| formula | symmetry | case | method | remark | result |
|---|---|---|---|---|---|
| HfTc2Y2 | I4/mmm | (411) facet | ML-r2SCAN | - | surface energy σ 1.42 J/m² |
| CoO4Zn3 | P3m1 | (01-11) facet | ML-r2SCAN | - | VBM depth below vacuum 4.89 eV |
| Au6In4N12S | Cm | - | ML-r2SCAN | - | estimated band gap 0.43 eV |
| InAs–a-Hf0.9Zr0.1O2 interface | - | - | ML-r²SCAN with hybrid band edges | a learned potential made the glass; this method failed a lab check | conduction-band offset ΔE_c (Hf0.9Zr0.1O2 relative to InAs) 3.34 eV |
| GaAs–AlAsSb (Sb content 25%) heterointerface on In0.125Al0.875As(001) | - | - | ML-HSE06 + SOC | this method failed a lab check | electron barrier from GaAs into AlAs0.75Sb0.25 0.21 eV |
| NaCa2InBi | P-1 | - | ML-r²SCAN+rVV10 | - | free-carrier plasma frequency 1.88 eV |
| AuCuF6HgSeZn | P212121 | - | ML-r²SCAN0 | without LO-TO splitting | highest phonon wavenumber at q = 0 (without LO–TO splitting) 550 cm^-1 |
| Mg2SnGeN4 | Pmn21 | Si on N's site | ML-r²SCAN with HSE06 band edges | further charges may be stable | (0/1+) charge transition level above the VBM 1.63 eV |
| ordered Cs1.5Na0.5SiGeNi2O7 | P1 | (11-4) facet | ML-r²SCAN+U | - | surface energy σ 0.61 J/m² |
| B3N3O9P3Ra2V | R3 | - | ML-HSE06 | - | electronic dielectric constant 3.22 |
| monoclinic ZnSiO3(100) with an orthorhombic NdRhO3(100) overlayer, coincidence cell 3 | - | - | ML-r²SCAN+rVV10 with HSE06 band edges | 4f levels left out | hole barrier from NdRhO3 into ZnSiO3 2.33 eV |
| GaAsSb (Sb content 43.75%)–In0.0625Al0.1875Ga0.75As0.375P0.625 heterointerface on In0.6875Al0.3125P(001) | - | - | ML-HSE06 + SOC | this method failed a lab check | electron barrier from GaAs0.5625Sb0.4375 into In0.0625Al0.1875Ga0.75As0.375P0.625 0.10 eV |